Calculated results with some random noise added

| Crystal | Space group | Case | Method | Remark | Result |
|---|---|---|---|---|---|
| 4H-silicon carbide | P6_3mc, no. 186 | B_C-Ga_Si | approximate HSE06 | - | binding energy of the complex ((B_C-Ga_Si)[-1] from B_C[0] + Ga_Si[-1], positive = bound) 0.26 eV |
| m-hafnia | - | S_O-F_i | approximate HSE06 | S_O–F_i(+5) can rearrange into a lower defect; the host may rearrange around S_O–F_i(+5); S_O–F_i(+5) may not be converged; S_O–F_i(+3) can rearrange into a lower defect; S_O–F_i can rearrange into a lower defect; the host may rearrange around S_O–F_i(+3) | Ec − ε(+5/+3) 4.3 eV |
| HfZrO4 (HZO) | Pc, no. 7 | Sc_Hf-V_O, ordered alloy | approximate HSE06 | - | binding energy of the complex ((Sc_Hf-V_O)[+2] from Sc_Hf[0] + V_O[+2], positive = bound) 0.53 eV |
| GaN (gallium nitride) | - | S_N-Sn_Ga | approximate HSE06 | - | ε(+2/+1) − Ev 2.95 eV |
| zinc-blende InP | F-43m | S on P's site next to Sn on In's site | approximate HSE06 | - | binding energy of the complex (neutral pair from neutral constituents, positive = bound) 0.03 eV |
| α-aluminum oxide | - | Ca_Al-Cu_i | approximate HSE06 | - | binding energy of the complex ((Ca_Al-Cu_i)[0] from Ca_Al[-1] + Cu_i[+1], positive = bound) 0.59 eV |
| α-quartz germania | P3_121, no. 152 | ruthenium hopping between interstitial positions, q = +1, unpaired electrons: 3 | approximate r2SCAN | - | Em along [0 0 1] 0.53 eV |
| Ge (germanium) | - | Bi_Ge-Bi_Ge | approximate HSE06 | - | ε(+2/0) − Ev 0.7 eV |
| alpha-quartz silica | - | S_O-Cu_i | approximate HSE06 | - | binding energy of the complex ((S_O-Cu_i)[+1] from S_O[0] + Cu_i[+1], positive = bound) 0.29 eV |
| monoclinic ZrO2 | P21/c | Ga on Zr's site next to Hf on Zr's site | approximate HSE06 | - | ε(0/-1) − Ev 0.64 eV |
| InGaZnO4 | P2/m | Al on Zn's site next to Mg on Zn's site, an ordered alloy | approximate HSE06 | - | binding energy of the complex (EF at the VBM, positive = bound) 0.15 eV |
| Si (silicon) | - | Bi_Si-Ge_Si | approximate HSE06 | - | binding energy of the complex (EF at the CBM, positive = bound) -0.42 eV |